{"formula": "O in the Ti matrix (T = 600 K)", "xc": "ML-r²SCAN", "free energy of grain boundary segregation [eV]": -0.09}
{"formula": "Al₂CrSn₂BiPb₂", "sg": "#129", "xc": "ML-r2SCAN+rVV10", "shear elastic modulus [GPa]": 15.5}
{"formula": "Ba3LaCuAs4", "sg": "Pc", "case": "interstitial As", "xc": "ML-r2SCAN with HSE06 band edges", "remark": "further charges may be stable", "E(0/-) - E_VBM [eV]": 0.33}
{"formula": "a-Si–Mg–Y–O (20.1 at.% Si, 9.9 at.% Mg, 8 at.% Y and 62 at.% O)", "xc": "an ML model of a learned potential", "density (d) [g cm⁻³]": 3.15}
{"formula": "Sn₂OIF", "sg": "#37", "case": "H interstitial (Hᵢ)", "xc": "ML-r2SCAN with HSE06 band edges", "remark": "further charges may be stable", "E(+/0) - E_VBM [eV]": 1.48}
{"formula": "Li15Ni4", "sg": "I-43d", "xc": "ML-r²SCAN", "intrinsic resistivity at 300 K [μΩ cm]": 41.6}
{"formula": "CaTeO₃", "sg": "#148", "xc": "ML-r2SCAN+rVV10", "shear elastic modulus [GPa]": 17.6}
{"formula": "HfIr3 on ZnO(0001)", "xc": "ML-r²SCAN", "interfacial energy [J/m2]": -0.52}
{"formula": "a-MgGeSe (atomic ratio Mg:Ge:Se = 36:5:59)", "xc": "ML-r2SCAN with HSE06's shift", "remark": "a learned potential made the glass; this method failed a lab check", "estimated optical band gap E_g from the Tauc plot [eV]": 2.35}
{"formula": "NaNbN2", "sg": "R3", "xc": "ML-r²SCAN", "bulk elastic modulus [GPa]": 51.5}
{"formula": "TlCuZn₁₂S₁₄", "sg": "#146", "case": "N interstitial (Nᵢ)", "xc": "an ML model of the study of a defect (r2SCAN, against HSE06's band edges)", "remark": "further charges may be stable", "ΔE_f of the defect at midgap under optimal growth conditions for its formation [eV]": 3.95}
{"formula": "Zr2Fe6B6Sb2O25", "sg": "P-1", "xc": "ML-r2SCAN+U", "remark": "without LO-TO splitting", "highest phonon wavenumber at q = 0 (without LO–TO splitting) [cm^-1]": 1325}